Surrogate-model predictions for possibly hypothetical materials:

ML-r2SCAN+rVV10 run on Pd₄BaSi₁₂ (R3̄m, no. 166) finished: modulus of elasticity in shear = 29.2 GPa
ML-r²SCAN run on lanthanum metal (P6₃/mmc, no. 194), copper dissolved at low concentration finished: dissolution energy from the elemental solute = 0.44 eV
ML-r²SCAN run on Rh₁₄Pt₁₈TiTa₁₂ (C2/m, no. 12), (112̄) slab finished: E_vac − E_F = 4.95 eV
ML-r²SCAN run on Tl₂Ge₂O₇ (C2/m, no. 12), paired Ge-on-Tl and Tl-on-Ge antisites, charge: 0 finished: formation energy of a close antisite pair = 2.23 eV
ML-r2SCAN+rVV10 run on glassy Sn₃₂Si₂₁Te₄₇ (remark: a learned potential made the glass) finished: E = 25.5 GPa
ML-r2SCAN+U run on SnCrMnO₆ (P4₂nm, no. 102), at 300 K finished: isotopically pure κ_ph = 19.6 W m-1 K-1
ML-r2SCAN+rVV10 run on 1L GaS on an AuAl₂(111) electrode finished: unrelaxed interfacial cleavage energy = 0.32 J m⁻²
ML-r2SCAN+rVV10 with HSE06 band edges run on film of tetragonal Mo₅Si₃(100) on orthorhombic SrCaSi(100) (remark: this method failed a lab check) finished: n-type Schottky barrier = 0.24 eV
ML-r²SCAN run on YPb2 on F-terminated diamond(111) finished: specific interfacial energy = -5.48 J m⁻²
ML-r²SCAN run on LiBiF4 (I41/a) finished: heat of formation = -2.80 eV per atom
ML-r2SCAN+rVV10 run on PuCuSrSe₃ (Cmcm, no. 63), (001) slab finished: ionization potential = 4.41 eV
ML-r2SCAN+rVV10 run on C₇F₇ClCoNO (P2₁/c, no. 14) finished: CBM effective mass = 10.1 mₑ
ML-r2SCAN with HSE06's shift run on glassy (Ta₂O₅)₀.₄₉₃(SiO₂)₀.₅₀₇ (remark: a learned potential made the glass; this method failed a lab check) finished: estimated optical band gap E_g from the Tauc plot = 4.92 eV
ML-r2SCAN on a learned potential's paths run on LaRuSi2 (P21/m), Si migration by the vacancy mechanism, path: the easiest finished: migration barrier E_m = 1.74 eV
ML-r2SCAN+U run on NbTa₁₀MnCa₈Tl₄O₃₉ (P1, no. 1) finished: heat of formation = -3.02 eV per atom
ML-r2SCAN with HSE06's shift run on amorphous Si73P15Ca12 oxide (remark: a learned potential made the glass; this method failed a lab check) finished: estimated optical band gap E_g from the Tauc plot = 7.27 eV
ML-r²SCAN run on RuAg₂Ga₂Sc₉Na₃ (Cmm2, no. 35) finished: plasma energy ħω_p = 1.73 eV
ML-r2SCAN+rVV10 run on BaCeBr6 (Cc) finished: CBM effective mass = 48 mₑ
ML-r2SCAN+rVV10 run on film of NiAl(110) on MoN(101̄1) (δ-MoN type) (remark: this method failed a lab check) finished: interfacial cleavage energy = 3.02 J m⁻²
ML-r2SCAN+rVV10 run on Al₂RbCsTe₄ (C2/c, no. 15), at 300 K finished: isotopically pure κ_ph = 0.35 W m-1 K-1
ML-r2SCAN+rVV10 run on tetragonal PrSF(001)/hexagonal Ru(0001) interface (remark: this method failed a lab check) finished: work of separation (WoS) = 2.14 J m⁻²
ML-r²SCAN run on AlMoNi₂ (Fm3̄m, no. 225), (110) slab finished: adsorption energy E_ads of O at the r2SCAN level = -1.39 eV
ML-r²SCAN run on CoNi4Be8 (R-3m), (10-11) surface finished: surface energy per unit area = 2.48 J m⁻²
an ML model of a dielectric-dependent hybrid+SOC run on PbSnO3/YLuO3 on BaSnO3(001) (remark: this method failed a lab check) finished: conduction band discontinuity ΔE_c (positive if higher in YLuO₃) = 3.22 eV
ML-r2SCAN, with HSE06's ε∞ run on TiGaLaCaO₆ (Pc, no. 7) finished: static dielectric constant κ = 34.5
ML-r2SCAN+rVV10 with HSE06 band edges run on cubic GaN(110) on zinc-blende SiSn(110) finished: valence band discontinuity ΔE_v (positive if higher in GaN) = -2.22 eV
ML-r²SCAN run on Ba3Pt4Au11 (P-62m) finished: estimated E_g = 0.00 eV
ML-r2SCAN+rVV10 run on Ho2Be2GeO7 (P-421m), (111) surface finished: surface energy per unit area = 1.66 J m⁻²
ML-r²SCAN run on AlGaAs₂(110) contacted by YB₂ finished: specific interfacial energy = 0.50 J m⁻²
ML-r2SCAN+rVV10 run on glassy Te₀.₇₂Zr₀.₂₈ON₀.₆₆₇ (remark: a learned potential made the glass) finished: per-atom formation energy = -1.28 eV per atom
ML-r2SCAN+rVV10 run on ZnAl₂MnS₅ (P3₁21, no. 152), (0001) slab, from the bulk band edges finished: ionization potential = 5.55 eV
ML-r²SCAN run on CaTe (P63/mmc) finished: average linear thermal expansion coefficient at 300 K = 14.5 ×10⁻⁶ K⁻¹